formula & space group & system & functional & remark & defect formation energy ΔH$_{D}$,q (q = 0, E$_{F}$ = E$_{V}$) [eV] \\
\hline
InGaP$_{2}$ & P-4m2 & P$_\text{i}$, in the growth regime where the defect forms most readily & ML-r2SCAN with HSE06 band edges & further charges may be stable & 2.82 \\
Rb2Si2Ge4As3P3 & P21 & interstitial H, in the growth that favours it most & ML-r2SCAN+rVV10 with HSE06 band edges & further charges may be stable & 1.81 \\
BaZn$_{2}$(PO$_{4}$)$_{2}$ & P2$_{1}$/c & Cl$_\text{O}$, in the growth regime where the defect forms most readily & ML-r2SCAN with HSE06 band edges & further charges may be stable & 2.75 \\
Ruddlesden-Popper K$_{3}$Zn$_{2}$F$_{7}$ & - & Eu$_\text{Zn}$, in the growth regime where the defect forms most readily & ML-r2SCAN with HSE06 band edges & further charges may be stable & 1.50 \\
RaSiO$_{3}$ & C2/c & O$_\text{i}$, in the growth regime where the defect forms most readily & ML-r2SCAN with HSE06 band edges & further charges may be stable & 2.32 \\
Gd3O4F & Cmcm & interstitial F, in the growth that favours it most & ML-r2SCAN with HSE06 band edges & further charges may be stable & 1.52 \\
GaSe & P6$_{3}$/mmc & N$_\text{Se}$, in the growth regime where the defect forms most readily & ML-r2SCAN+rVV10 with HSE06 band edges & further charges may be stable & 2.25 \\
Ga$_{2}$Ag$_{4}$BiSbSe$_{8}$ & P4$_{2}$/m & V$_\text{Ga}$, in the growth regime where the defect forms most readily & ML-r2SCAN+rVV10 with HSE06 band edges & further charges may be stable & 1.50 \\
Lu2(HfN2)3 & R-3c & interstitial H, in the growth that favours it most & ML-r2SCAN with HSE06 band edges & further charges may be stable & 1.44 \\
rhombohedral DyOF & - & N$_\text{O}$, in the growth regime where the defect forms most readily & ML-r2SCAN with HSE06 band edges & further charges may be stable & 2.24 \\
Bi$_{2}$Ge$_{2}$O$_{7}$ & P4/nmm & O$_\text{i}$, in the growth regime where the defect forms most readily & ML-r2SCAN with HSE06 band edges & further charges may be stable & 2.32 \\
orthorhombic Nd$_{3}$InS$_{6}$ & Pnnm, No. 58 & substitutional iron impurity at the neodymium site, under the most favorable growth conditions for the defect & ML-r2SCAN+rVV10 with HSE06 band edges & further charges may be stable & 1.42 \\
TaNb$_{5}$Te$_{12}$ & C2/m & V$_\text{Te}$, in the growth regime where the defect forms most readily & ML-r2SCAN+rVV10 with HSE06 band edges & further charges may be stable & 1.99 \\
Cd$_{4}$SeTe$_{3}$ & R3m & V$_\text{Cd}$, in the growth regime where the defect forms most readily & ML-r2SCAN with HSE06 band edges & further charges may be stable & 1.91 \\
Ca$_{3}$Al$_{2}$P$_{4}$ & C2/c & Se$_\text{P}$, in the growth regime where the defect forms most readily & ML-r2SCAN with HSE06 band edges & further charges may be stable & 1.66 \\
Zn$_{3}$BeTe$_{4}$ & P-43m & Li$_\text{Zn}$, in the growth regime where the defect forms most readily & ML-r2SCAN+rVV10 with HSE06 band edges & further charges may be stable & 0.91 \\
LiTa3O8 & C2/c & Ti on Ta's site, in the growth that favours it most & ML-r2SCAN with HSE06 band edges & further charges may be stable & 1.89 \\
CuZn$_{2}$GaS$_{4}$ & I-4 & Li$_\text{i}$, in the growth regime where the defect forms most readily & ML-r2SCAN with HSE06 band edges & further charges may be stable & 2.36 \\
PdIn$_{3}$P$_{2}$S$_{2}$ & P-4m2 & S$_\text{P}$, in the growth regime where the defect forms most readily & ML-r2SCAN+rVV10 with HSE06 band edges & further charges may be stable & 0.49 \\
KHoCdTe$_{3}$ & Cmcm & V$_\text{K}$, in the growth regime where the defect forms most readily & ML-r2SCAN+rVV10 with HSE06 band edges & further charges may be stable & 0.92 \\
V$_{2}$O$_{3}$(SeO$_{3}$)$_{2}$ & P2$_{1}$/c & Cu$_\text{V}$, in the growth regime where the defect forms most readily & ML-r2SCAN+rVV10 with HSE06 band edges & further charges may be stable & 3.29 \\
SrMg$_{2}$As$_{2}$ & P-3m1 & C$_\text{As}$, in the growth regime where the defect forms most readily & ML-r2SCAN with HSE06 band edges & further charges may be stable & 2.45 \\
Mg$_{3}$N$_{2}$ & Amm2 & S$_\text{N}$, in the growth regime where the defect forms most readily & ML-r2SCAN with HSE06 band edges & further charges may be stable & 1.61 \\
BeGaSbS & R3m & C$_\text{Sb}$, in the growth regime where the defect forms most readily & ML-r2SCAN+rVV10 with HSE06 band edges & further charges may be stable & 1.74 \\
Zn$_{2}$Ge$_{2}$Sb$_{3}$P & C2 & Sb$_\text{P}$, in the growth regime where the defect forms most readily & ML-r2SCAN+rVV10 with HSE06 band edges & further charges may be stable & 0.01 \\
Mg$_{3}$Al$_{2}$P$_{4}$ & C2/c & Al$_\text{P}$, in the growth regime where the defect forms most readily & ML-r2SCAN with HSE06 band edges & further charges may be stable & 2.80 \\
Ca$_{2}$TiSe$_{4}$ & Pnma & Se$_\text{i}$, in the growth regime where the defect forms most readily & ML-r2SCAN with HSE06 band edges & further charges may be stable & 0.83 \\
CdTe & F-43m & Eu$_\text{Cd}$, in the growth regime where the defect forms most readily & ML-r2SCAN+rVV10 with HSE06 band edges & further charges may be stable & 1.35 \\
K$_{3}$VO$_{3}$S & P2$_{1}$/m & F$_\text{O}$, in the growth regime where the defect forms most readily & ML-r2SCAN with HSE06 band edges & further charges may be stable & 1.06 \\
Al$_{6}$Ag$_{2}$PdO$_{12}$ & C2/c & N$_\text{O}$, in the growth regime where the defect forms most readily & ML-r2SCAN with HSE06 band edges & further charges may be stable & 4.83 \\
CaBi2Nb2O9 & Cmc21 & Nb vacancy, in the growth that favours it most & ML-r2SCAN with HSE06 band edges & further charges may be stable & 5.03 \\
InSbS$_{3}$ & Pnma & Mg$_\text{In}$, in the growth regime where the defect forms most readily & ML-r2SCAN+rVV10 with HSE06 band edges & further charges may be stable & 1.24 \\